Values estimated by a neural network for possibly hypothetical materials

Calculations on Fe6Sr2GeS (space group C2/m, No. 12) with ML-r2SCAN yield a Drude plasma frequency of 1.86 eV. With ML-r2SCAN, we obtain for HfRh6Ag5 (space group Cmmm) a Drude plasma frequency of 3.96 eV.